Estimates, from a fitted model

For each compound: ML-estimated H_V [GPa]; ML-estimated formation enthalpy [eV/atom]; ML-estimated volume per atom [Å³]; ML-estimated thermal conductivity κ [W/m·K]
Gd$_{15}$B$_{14}$C$_{19}$ 5.7 -0.56 13.02 20.2
Al$_2$TiO$_4$F$_2$ 11 -3.5 10.34 6.4
P2$_1$/c LaNaO$_2$ 4.2 -3.0 15.88 2.81
Re0.1Ta0.9 4.2 -0.10 17.74 28.7
SrSbS 2.4 -1.4 28.5 1.27
Mn$_{2.66}$Rh$_5$Si$_{0.2}$B$_{1.8}$ 6.5 -0.45 12.32 13.4
Nd$_4$GeS$_8$ 4.0 -2.0 23.0 1.10
K2Hf3Co 2.0 -0.04 30.2 5.9